Estimated by a model fitted to DFT

Calculations on the PtSi(100)/Ge(100) interface with ML-estimated r²SCAN+rVV10 (remark: this method failed a lab check: work of separation) yield an ideal work of separation of 1.94 J/m^2.
Calculations on the Pd(111)/RhSi(100) interface with ML-estimated r²SCAN+rVV10 yield an ideal work of separation of 3.73 J/m^2.
With ML-estimated r²SCAN+rVV10, we obtain for the TaTe2(20-1)/Cr2AlC(0001) interface an ideal work of separation of 1.94 J/m^2.
With ML-estimated r²SCAN+rVV10, we obtain for the ZrRh3(111)/HoAuSn(110) interface (remark: this method failed a lab check: work of separation) an ideal work of separation of 3.24 J/m^2.
With ML-estimated r²SCAN+rVV10, we obtain for Be(0001) on KCl(110) (rock salt structure) (remark: this method failed a lab check: a work of adhesion's change between two substrates) an ideal work of separation of 0.37 J/m^2.
Calculations on the LiZn(100)/K3Bi(0001) interface with ML-estimated r²SCAN+rVV10 (remark: this method failed a lab check: work of separation) yield an ideal work of separation of 0.55 J/m^2.
Calculations on the Rh2S3(100)/SiC(100) [F-43m] interface with ML-estimated r²SCAN+rVV10 yield an ideal work of separation of 3.64 J/m^2.
With ML-estimated r²SCAN+rVV10, we obtain for I4/mcm Ta2Si(101) on Fddd TiGe2(111) an ideal work of separation of 3.85 J/m^2.